PdNiSn (Cmcm, #63)
functional: ML-r2SCAN
permittivity at 633 nm (ε1): -4

AlRh9Nb2 (P4/mmm, #123)
functional: ML-r2SCAN
permittivity at 633 nm (ε1): 4

RuAgCuMn (F-43m, #216)
functional: ML-r2SCAN
permittivity at 633 nm (ε1): -5

Zr6Sn2P (P-62m)
functional: ML-r2SCAN
permittivity at 633 nm (ε1): -5

AlMnMg14 (Amm2, #38)
functional: ML-r2SCAN
permittivity at 633 nm (ε1): -30

S6PdSn (Pm-3)
functional: ML-r2SCAN
permittivity at 633 nm (ε1): 4

TiNi2IrB (P4/mmm)
functional: ML-r2SCAN
permittivity at 633 nm (ε1): 9

Sr2MgAu3Ni4 (P-4m2)
functional: ML-r2SCAN+rVV10
permittivity at 633 nm (ε1): -6

Ni8Fe12Mn7Ti9TaAs20 (Amm2, #38)
functional: ML-r2SCAN
permittivity at 633 nm (ε1): 4

In8P3OS4 (R-3m, #166)
functional: ML-r2SCAN
permittivity at 633 nm (ε1): 5

NbTi2Si6 (C222, #21)
functional: ML-r2SCAN
permittivity at 633 nm (ε1): 12

Au2Sc6OC (Fm-3m, #225)
functional: ML-r2SCAN
permittivity at 633 nm (ε1): 9

TaTiB4 (P6/mmm, #191)
functional: ML-r2SCAN
permittivity at 633 nm (ε1): -5

CaLa3AgSb6Pd3 (I-4m2, #119)
functional: ML-r2SCAN+rVV10
permittivity at 633 nm (ε1): 5

Sc4SbBTe2 (P31m, #157)
functional: ML-r2SCAN
permittivity at 633 nm (ε1): 7

NiHgIrPt (P4mm)
functional: ML-r2SCAN
permittivity at 633 nm (ε1): -13

Al5Ir2La4 (P2/m, #10)
functional: ML-r2SCAN
permittivity at 633 nm (ε1): -6

AlTi4As2 (I4/mcm, #140)
functional: ML-r2SCAN
permittivity at 633 nm (ε1): 2

BaIr3O6 (Cmcm)
functional: ML-r2SCAN
permittivity at 633 nm (ε1): 4

ScPtBa (C2/m, #12)
functional: ML-r2SCAN
permittivity at 633 nm (ε1): -4

CoVMnTiSb2 (R3m, #160)
functional: ML-r2SCAN
permittivity at 633 nm (ε1): 16

Ga4Fe2Al3 (C2/m, #12)
functional: ML-r2SCAN
permittivity at 633 nm (ε1): 11

CuAg2La2Si (P-6m2, #187)
functional: ML-r2SCAN
permittivity at 633 nm (ε1): -6

BiTh3As2 (F-43m, #216)
functional: ML-r2SCAN
permittivity at 633 nm (ε1): 7

Ti2CN (P4/mmm, #123)
functional: ML-r2SCAN
permittivity at 633 nm (ε1): 3

Sr3Zn2Pt7 (R-3m)
functional: ML-r2SCAN
permittivity at 633 nm (ε1): -5

Nb9InMg2 (P4/mmm, #123)
functional: ML-r2SCAN
permittivity at 633 nm (ε1): -4

ZrTa7Si8Rh16 (F-43m, #216)
functional: ML-r2SCAN
permittivity at 633 nm (ε1): 14

IrCuRu2 (Cmmm, #65)
functional: ML-r2SCAN
permittivity at 633 nm (ε1): -25

Ga2RuCa6 (P-62m, #189)
functional: ML-r2SCAN
permittivity at 633 nm (ε1): -7

Ni15Nb2Ta3S3O2 (P21/m, #11)
functional: ML-r2SCAN
permittivity at 633 nm (ε1): 3

Y6Ni2Al (Immm)
functional: ML-r2SCAN
permittivity at 633 nm (ε1): -3